Estimated by a model fitted to DFT

{"formula": "MoP(10-10)/ScPtSb(110) interface", "xc": "surrogate r²SCAN+rVV10", "remark": "this method failed a lab check: work of separation", "interface separation energy [J/m^2]": 1.93}
{"formula": "TaGe₂(10-11)/monoclinic MoO₂(100) interface", "xc": "surrogate r²SCAN+rVV10", "interface separation energy [J/m^2]": 1.6}
{"formula": "interface between Li(110) and WO₂(100) (tugarinovite type)", "xc": "surrogate r²SCAN+rVV10", "remark": "this method has passed no lab check, and failed one on pairs that react", "work of interfacial separation per unit area [J/m^2]": 1.88}
{"formula": "CsBr(110)/Gd₃NbO₇(100) interface", "xc": "surrogate r²SCAN+rVV10", "interface separation energy [J/m^2]": 0.86}